Output of a DFT surrogate for possibly hypothetical materials (not simulated directly):

formula  space group  functional  estimated SOC-corrected band gap [eV]
Th15NbAl2Co6Rh3  Cmmm  ML-r²SCAN  0.00
monoclinic Nb2Si2Zr  P21/c, #14  ML-r²SCAN  0.00
orthorhombic As2Pt3  Cmcm, #63  ML-HSE06  0.00
monoclinic BrClHK3  P21/m, #11  ML-HSE06  4.75
orthorhombic BiCdNaO4  Pnma, #62  ML-HSE06  1.73
YbNi  Pm-3m  ML-r²SCAN  0.00
tetragonal Am2CaFeS5  I4/mcm, #140  ML-r²SCAN  0.00
orthorhombic SSc5Se7  Immm, #71  ML-r2SCAN+rVV10  0.00